Estimates, from a fitted model

For each compound: ML-estimated band gap E_g [eV]; ML-estimated temperature of fusion [K]
Se3AsHg, 1.58, 720
Tm2S0.87O2.13, 4.63, 2400
AuO8N5, 2.80, 330
IrSe4N4Cl6, 2.11, 410
Lu0.9Pr0.1AsO4, 5.57, 1900
Cs2Se, 3.26, 920
Pd3S4, 0.82, 1100
Sm2Sb2Se7, 0.82, 1200
InAlMgSe4 (I-4), 2.85, 1300
RbLaSe0.8S1.2, 3.45, 1600
ErTlSi3Ag6Se11, 1.64, 1100
Cs2AgErBr6, 4.13, 970
CaMgSi4N4O4, 5.78, 1800
Ni2InP0.2Sb0.8O6, 2.74, 1900
LiEu0.4Sr0.6H3, 1.89, 1000
BaLuCuS3, 2.41, 1600